Estimated by a model fitted to DFT

[ML-predicted r²SCAN+rVV10] Ti3SiC2(0001) deposited on BaCO3(100) (remark: this method failed a lab check: work of separation): W_sep = 1.58 J/m2
[ML-predicted r²SCAN+rVV10] P6322 Ni3N(11-21) on P63mc GaN(10-10) (remark: this method failed a lab check: work of separation): W_sep = 2.24 J/m2
[ML-predicted r²SCAN+rVV10] Nb(100) deposited on NiGe(101): W_sep = 4.23 J/m2
[ML-predicted r²SCAN+rVV10] Ge2Sb2Te5(0001) deposited on Ga4GeO8(20-1): W_sep = 0.29 J/m2
[ML-predicted r²SCAN+rVV10] Pm-3m TbZn(110) on R32 Ni3S2(01-12): W_sep = 3.09 J/m2
[ML-predicted r²SCAN+rVV10] InBO3(10-14) deposited on IrF3(10-14): W_sep = 2.94 J/m2
[ML-predicted r²SCAN+rVV10] LaPO4(010) with a Sc(0001) overlayer (remark: this method failed a lab check: a work of adhesion's change between two substrates): W_sep = 1.11 J/m2
[ML-predicted r²SCAN+rVV10] C2/m TiO(201) on P-6m2 MoP(10-11): W_sep = 2.84 J/m2
[ML-predicted r²SCAN+rVV10] Pm-3n V3Sb(110) on Cmc21 MoP2(111): W_sep = 4.85 J/m2
[ML-predicted r²SCAN+rVV10] ThRh3(100) deposited on ZrSiO4(110) (remark: this method failed a lab check: work of separation): W_sep = 1.07 J/m2
[ML-predicted r²SCAN+rVV10] I4/mmm Gd2BiO2(001) on Pm-3m KMgF3(100) (remark: this method failed a lab check: work of separation): W_sep = 1.36 J/m2
[ML-predicted r²SCAN+rVV10] PaIr3(111) deposited on Sb2Te3(0001) (remark: this method failed a lab check: work of separation): W_sep = 1.76 J/m2
[ML-predicted r²SCAN+rVV10] Fm-3m Ag(110) on Im-3m Nb(100): W_sep = 3.09 J/m2
[ML-predicted r²SCAN+rVV10] Ni3Sn4(100) deposited on Rh2P(110): W_sep = 2.74 J/m2
[ML-predicted r²SCAN+rVV10] Fm-3m DyH2(110) on Pnnm Zr2Se(100): W_sep = 1.29 J/m2
[ML-predicted r²SCAN+rVV10] SrMg2Sb2(0001) deposited on SrZn2As2(0001): W_sep = 0.89 J/m2
[ML-predicted r²SCAN+rVV10] NbSi2(10-10) deposited on ZrSe2(0001) (remark: this method failed a lab check: work of separation): W_sep = 1.25 J/m2
[ML-predicted r²SCAN+rVV10] cubic La(110) deposited on RbAlF4(100) (remark: this method failed a lab check: work of separation): W_sep = 0.66 J/m2
[ML-predicted r²SCAN+rVV10] P63/mmc Co(10-10) on I41md NbAs(103): W_sep = 2.74 J/m2
[ML-predicted r²SCAN+rVV10] Pm-3n Nb3Sn(110) on Fd-3m MgIn2S4(100) (remark: this method failed a lab check: work of separation): W_sep = 3.15 J/m2
[ML-predicted r²SCAN+rVV10] Fd-3m ZnAl2S4(110) on Fm-3m AgBr(110): W_sep = 0.63 J/m2
[ML-predicted r²SCAN+rVV10] Cu3Al(021) deposited on Ca2Ga2O5(110) (remark: this method failed a lab check: work of separation): W_sep = 1.38 J/m2
[ML-predicted r²SCAN+rVV10] Pm-3m MgPd(110) on Pnma Ni3B(010): W_sep = 3.22 J/m2
[ML-predicted r²SCAN+rVV10] Sr3As4(110) deposited on BaSnO3(100): W_sep = 1.53 J/m2
[ML-predicted r²SCAN+rVV10] R-3m NaInS2(10-14) on Fm-3m NaCl(100): W_sep = 0.61 J/m2
[ML-predicted r²SCAN+rVV10] CuS2(110) deposited on CaNb2O6(100) (remark: this method failed a lab check: work of separation): W_sep = 0.56 J/m2
[ML-predicted r²SCAN+rVV10] P63/mmc K3P(10-10) on I-42m NiSi3P4(101): W_sep = 1.24 J/m2
[ML-predicted r²SCAN+rVV10] Fm-3m Li2O(111) on R-3 NiTiO3(0001): W_sep = 1.68 J/m2
[ML-predicted r²SCAN+rVV10] Pd3Sn(100) deposited on Ni3Sn4(100): W_sep = 3.26 J/m2
[ML-predicted r²SCAN+rVV10] Mo5Si3(101) deposited on InTaO4(010) (remark: this method failed a lab check: work of separation): W_sep = 2.29 J/m2
[ML-predicted r²SCAN+rVV10] hexagonal MoS2(0001) deposited on Ba2MgWO6(111): W_sep = 0.51 J/m2
[ML-predicted r²SCAN+rVV10] Pm-3n Nb3Au(110) on Cmc21 Gd3GaO6(110) (remark: this method failed a lab check: work of separation): W_sep = 2.84 J/m2